{"compound": "MnPtPb2S5", "space_group": "P-4m2", "method": "ML-r2SCAN+rVV10", "C44 [GPa]": 12}